Learned estimates of DFT results for real and hypothetical materials:

| compound | space group | case | theory | surface formation energy [J m-2] |
|---|---|---|---|---|
| Ti3MnO | Pm-3m | (111) surface | ML-DFT (r2SCAN) | 1.96 |
| NbCoB | Pmma | (001) surface | ML-DFT (r2SCAN) | 3.32 |
| Ti2BeGa28C6(101) surface | Pm | - | ML-DFT (r2SCAN) | 0.80 |
| GaAlCr2O6(02-21) surface | R3 | - | ML-r²SCAN+U+rVV10 | 2.17 |
| ScAgSn(001) surface | Pnma | - | ML-DFT (r2SCAN) | 1.17 |
| V3Sc2Zn3(101) surface | P422 | - | ML-DFT (r2SCAN) | 1.73 |
| Ta3AgP2 | P63/mmc | (20-21) surface | ML-DFT (r2SCAN) | 1.74 |
| Cu3ZnRuIr3Ta16(10-11) surface | R-3 | - | ML-r²SCAN+rVV10 | 3.07 |
| Be2GeP4(100) surface | Pnma | - | ML-DFT (r2SCAN) | 0.85 |
| CoCr8Ga7Te8O48(111) surface | C2 | - | ML-DFT (r2SCAN) | 1.24 |
| HgGe2Bi2(103) surface | I4_1/amd | - | ML-r²SCAN+rVV10 | 0.50 |
| Ag2CdSnSe3S(001) surface | Cm | - | ML-DFT (r2SCAN) | 0.27 |
| Hg3Se2S(33-1) surface | Cc | - | ML-DFT (r2SCAN) | 0.20 |
| BaMg2NiGePt2S8(11-20) surface | R3m | - | ML-DFT (r2SCAN) | 0.61 |
| InGaO3 | R-3 | (01-12) surface | ML-DFT (r2SCAN) | 1.31 |
| CaLa2SnN(100) surface | P4/mmm | - | ML-DFT (r2SCAN) | 0.80 |
| Ga3Zr8Zn5Te8 | R3 | (01-12) surface | ML-DFT (PBEsol) | 0.87 |
| NaCaSb(10-11) surface | P-62m | - | ML-DFT (r2SCAN) | 0.66 |
| Co5Be4Al(001) surface | P4/mmm | - | ML-DFT (r2SCAN) | 2.55 |
| (C3PN3BrF7)(C3PN3F8)3 | P1 | (101) surface | ML-r²SCAN+rVV10 | 0.11 |
| Fe4Pt(101) surface | I4/m | - | ML-DFT (r2SCAN) | 2.37 |
| silver aluminum sulfide (AgAlS2) | P4/ncc | (110) surface | ML-DFT (r2SCAN) | 0.35 |
| Cs3NaMgS2I2 | I-4m2 | (105) surface | ML-r²SCAN+rVV10 | 0.30 |
| RbZr2(311) surface | Fd-3m | - | ML-RPBE | 0.37 |